# Predictions of a model fitted to DFT for known or invented materials (not first-principles results)

- MgAs10Bi15 (space group Cmce): ML-DFT-HSE06 estimated electronic band gap 0.00 eV
- Ca3TeS2 (space group P-3m1): ML-r2SCAN and r2SCAN+rVV10 static dielectric constant ε0 11.3